Formula & Space group & Case & Theory & Remark & Ionization energy [eV] \\
\hline
Cs$_2$Mn$_3$Cl$_8$(0001) surface & R$\bar{3}$m & - & ML-r²SCAN+U & - & 4.52 \\
CsSrCoReO5 & Cm & (010) surface & ML-r2SCAN meta-GGA & - & 2.52 \\
BiN$_3$O$_6$(130) surface & Imma & - & ML-r²SCAN+rVV10 & - & 6.85 \\
La2NCl3 & Ibam & (112) surface & ML-r2SCAN meta-GGA & - & 5.72 \\
PbVOF$_5$(100) surface & Pbcm & - & ML-r2SCAN meta-GGA & - & 8.00 \\
MgBeTe$_2$(112) surface & P$\bar{4}$m2 & - & ML-r2SCAN meta-GGA & - & 5.74 \\
Mn2SiO4 & R-3 & (01-12) surface & ML-r2SCAN meta-GGA & - & 4.97 \\
Cs$_2$Co$_2$O$_5$(010) surface & Cmcm & - & ML-r2SCAN meta-GGA & - & 3.84 \\
Ba$_2$CrSbO$_6$(20$\bar{1}$) surface & C2/m & - & ML-r²SCAN+U & - & 3.40 \\
SrTi$_2$O$_5$(1$\bar{1}$1) surface & P$\bar{1}$ & - & ML-r2SCAN meta-GGA & - & 6.29 \\
Ti$_2$SnO$_5$(100) surface & Pbca & - & ML-r2SCAN meta-GGA & - & 5.30 \\
Ba$_3$Dy$_2$SiTe$_2$S$_6$(10$\bar{2}$) surface & P2$_1$/m & - & ML-r²SCAN+rVV10 & 4f levels left out & 4.57 \\